All results below come from a machine-learned surrogate that estimates what the named method would give; none is a calculation or measurement. Some random noise has been added.

Based on surrogate r2SCAN+rVV10, the relaxed work of adhesion for ZnWO4(010) (wolframite structure) covered first with 0.15 ML of F and then with Pd(111) (remark: this method failed a lab check: a work of adhesion's change between two substrates) is estimated at 1.0 J/m².
Q: What is the surrogate r2SCAN+rVV10 relaxed work of separation (impurity left on the energetically preferred surface) for a film of Bi(0001) on Mo-ended cubic perovskite-type SrMoO3(001) with a sheet density of 1.0e15 H atoms per cm² at the interface (remark: this method has passed no lab check, and failed one on pairs that react)? A: about 0.3 J/m².
Estimated relaxed work of separation (impurity left on the energetically preferred surface) for Mo(110) on Ta3N5(110) (pseudobrookite structure) with 8.9 atoms of B per square nanometre trapped beneath the film (remark: not checked against measurements) (surrogate r2SCAN): about 1.76 J/m².
The surrogate r2SCAN value of the relaxed adhesion energy (work per area to split the interface, minimized over which surface keeps the impurity) for an overlayer of Ta(110) on MoSi-ended A15-type Mo3Si(001) with C at 0.42 monolayer coverage at the buried interface (remark: not checked against measurements) is 3.4 J/m2.
When the AgMg(110)/Si-ended 312 MAX-type Ti3SiC2(0001) junction incorporating Zr at a dose of 1.2e15 cm^-2 (remark: not checked against measurements) is treated with surrogate r2SCAN, the relaxed work of separation is 2.4 J/m².
Q: What is the surrogate r2SCAN+rVV10 work of separation after relaxation for an overlayer of Ag(111) on rock salt-type TiN(110) with Mg at 0.85 monolayer coverage at the buried interface (remark: this method has passed no lab check, and failed one on pairs that react)? A: 2.35 J/m².
The surrogate r2SCAN+rVV10 value of the separation energy per unit area (after relaxation, impurity kept on the side that minimizes the energy) for Cu(111) on rutile-type IrO2(101) with C at 4.1 atoms per nm² trapped beneath the film (remark: this method has passed no lab check, and failed one on pairs that react) is 1.65 J/m².
Result for the Sn(100)/rock salt-type NbC(001) interface with 8.2e14 O atoms per square centimetre (remark: this method has passed no lab check, and failed one on pairs that react), surrogate r2SCAN+rVV10 level, work of separation: about 1.1 J/m2.
Within the surrogate r2SCAN approximation, the separation energy per unit area (after relaxation, impurity kept on the side that minimizes the energy) for Ru(0001) on Hf-ended aluminium diboride-type HfB2(0001) with an amount of O equivalent to 1/4 ML trapped beneath the film (remark: not checked against measurements) takes the value 3.2 J/m2.
Surrogate r2SCAN | rock salt-type TiN(001) coated with Pd(111), with 7.8 atoms/nm² of S at the boundary (remark: not checked against measurements) | relaxed separation work (lower of the values for leaving the impurity on the film or on the substrate) | 0.8 J/m2
For Au(111)/K-ended KMgF3(001) (cubic perovskite structure) with 6.4 B atoms per square nanometre between film and substrate (remark: this method failed a lab check: a work of adhesion's change between two substrates), the surrogate r2SCAN+rVV10 relaxed separation work (lower of the values for leaving the impurity on the film or on the substrate) is 0.6 J/m2.
For Cu(001) on rock salt-type ZrC(110) with B at a dose of 1.0e15 cm^-2 where the two meet (remark: this method has passed no lab check, and failed one on pairs that react), surrogate r2SCAN+rVV10 gives the relaxed interfacial work of separation as 2.58 J/m2.
Method: surrogate r2SCAN; property: relaxed separation work; structure: a film of Tl(0001) on PtCoO2(11-20) (delafossite structure) with H impurities at 1.4e15 cm⁻² at the interface (remark: not checked against measurements); value: 0.60 J/m2.
Surrogate r2SCAN+rVV10 relaxed work of separation (impurity left on the energetically preferred surface) for Cu(111) bonded to Ru-ended caesium chloride-type RuSi(111) with H at 0.11 monolayer coverage in between (remark: this method has passed no lab check, and failed one on pairs that react): 3.0 J/m2.
Property: work of adhesion (energy per area to part the interface into relaxed surfaces, leaving the impurity where the energy is lower); system: the Ag(111)/Hf-ended HfB2(0001) (aluminium diboride structure) stack with 3/4 ML of F between the layers (remark: this method has passed no lab check, and failed one on pairs that react); surrogate r2SCAN+rVV10 value: about 0.3 J/m².
